Machine-learning estimates, not calculations

Compound  Method  Remark  Work of separation [J/m²]
P63/mmc Ru(10-11) on Pnma SrCaSn(100)  estimated r²SCAN+rVV10  this method failed a lab check: work of separation  1.84
film of cubic KMgF3 (110) on cubic Ge (110)  estimated r²SCAN+rVV10  -  0.7
film of hexagonal Cd (0001) on rhombohedral RbDyO2 (10-14)  estimated r²SCAN+rVV10  this method failed a lab check: work of separation  0.59
film of ferroelectric orthorhombic ZrO2 (100) on scheelite-type CaZnF4 (001)  estimated r²SCAN+rVV10  -  2.08
film of cubic CoGa (110) on orthorhombic TiGe2 (001)  estimated r²SCAN+rVV10  -  2.84
film of anti-ThCr2Si2-type Gd2BiO2 (001) on cubic CaSe (100)  estimated r²SCAN+rVV10  this method failed a lab check: work of separation  0.76
film of hexagonal Ta2GaC (0001) on tetragonal YSi2 (001)  estimated r²SCAN+rVV10  -  4.27
film of tetragonal NdOBr (001) on cubic TiNiSn (110)  estimated r²SCAN+rVV10  -  0.46
film of rhombohedral B6P (01-12) on β-Ba2TiO4 (010)  estimated r²SCAN+rVV10  -  1.11
film of β-Mo2N (001) on tetragonal Sr4P2O (110)  estimated r²SCAN+rVV10  this method failed a lab check: work of separation  0.92
film of cubic ThN (100) on α-V2C (111)  estimated r²SCAN+rVV10  -  2.67
film of trigonal PtSe2 (0001) on bcc K (110)  estimated r²SCAN+rVV10  -  0.87